Estimated by a model fitted to DFT

Within estimated HSE06, the F–Ge complex (FO–GeAl) in theta-aluminum oxide (remark: shallow levels aren't counted) is found to have an E(2−/0) - E_VBM of 6.34 eV.
Within ML-estimated HSE06, the Cd–Cu complex (CdGa–CuGa) in cubic gallium(III) arsenide (remark: shallow levels aren't counted) is found to have an E_CBM - E(3−/2−) of 0.47 eV.
Within ML-HSE06, F on O's site next to Ti on Sc's site in cubic Sc2O3 (Ia-3) (remark: shallow levels aren't counted) is found to have an E(2−/1−) - E_VBM of 5.61 eV.
Within ML-HSE06, the F–Se complex (FP–SeP) in zincblende gallium(III) phosphide (F-43m, no. 216) (remark: shallow levels aren't counted) is found to have an E(1−/1+) - E_VBM of 1.62 eV.